Values estimated by a neural network for materials that may not exist

[ML-r²SCAN] trigonal CoGa5(BO3)6 [P321, trigonal]: shear modulus G = 123 GPa
[ML-r²SCAN+rVV10] monoclinic Y5PSe5 [C2/m, monoclinic]: shear modulus G = 45.9 GPa
[ML-r²SCAN] monoclinic Na4Sc3InF16 [C2/m, monoclinic]: shear modulus G = 28.1 GPa
[ML-r²SCAN+rVV10] monoclinic FTeSe4 [C2/m, monoclinic]: shear modulus G = 11.5 GPa
[ML-r²SCAN+U] monoclinic SrMn2(PO4)3 [C2, monoclinic]: shear modulus G = 51 GPa
[ML-r²SCAN] ThHf2Si2 [I4/mmm]: shear modulus G = 71 GPa
[ML-r²SCAN] orthorhombic Ti3Al2B2 [Cmmm, orthorhombic]: shear modulus G = 128 GPa
[ML-r²SCAN+U] triclinic TaFe5O9 [P-1, triclinic]: shear modulus G = 71 GPa